# Predictions of a model fitted to DFT for known or invented materials (not simulated directly)

Formula & Space group & Method & Calculated density [g/cm³] \\
\hline
Se10 Ti4 Zr1 & P4/nmm & ML-r2SCAN+D4 & 5.2 \\
Fe30 Ga23 & R-3 & ML-r²SCAN & 7.9 \\
Al1 Mg1 Rb1 Sb2 & C2/m & ML-r2SCAN+rVV10 & 3.9 \\
Fe2 Mg3 Mo1 O15 W2 & R3 & ML-r2SCAN+U & 5.5 \\